# Surrogate-model predictions for materials that may not exist (not calculations)

crystal, space group, system, theory, remark, result
Cs₂H₃Li₅O₅, R3m, -, ML-r2SCAN+rVV10, -, estimated band gap E_g 4.1 eV
CoAsTeO6, P42nm, -, ML-r2SCAN+U, -, shear modulus G 95 GPa
As₂O₃, P2₁/c, -, ML-r2SCAN and r2SCAN+rVV10, -, static ε_r 7
Ge₄O₁₂SnZr₃, Pm, -, ML-r2SCANh, -, high-frequency dielectric constant ε_∞ 4.7
amorphous As43Ta31Al26 oxynitride with 8% N, -, -, ML-r²SCAN, a learned potential made the glass, formation energy -2.4 eV/atom
BaCaMgO₆W, P1, "Mg-on-Ca antisite, at the defect's most favorable μ limit", ML-r2SCAN with HSE06 band edges, further charges may be stable, defect formation energy E^f for a mid-gap Fermi level 1.0 eV
Al0.1875Ga0.8125P0.875Sb0.125/Al0.25Ga0.75As0.625Sb0.375 on AlAs(001), -, -, ML-HSE06 + spin-orbit coupling, this method failed a lab check, valence band step from Al₀.₂₅Ga₀.₇₅As₀.₆₂₅Sb₀.₃₇₅ to Al₀.₁₈₇₅Ga₀.₈₁₂₅P₀.₈₇₅Sb₀.₁₂₅ -0.6 eV
AgP₂Pd₅, Immm, -, ML-r²SCAN, -, estimated band gap E_g 0.0 eV